compound & space group & functional & remark & top optical phonon [cm⁻¹] \\
\hline
La3Tl2Ag8F23 & P21212 & ML-r²SCAN & without LO-TO splitting & 463 \\
rhombohedral Sc$_2$TeS$_2$ & R$\bar{3}$m & ML-r2SCAN+rVV10 & without LO-TO splitting & 342 \\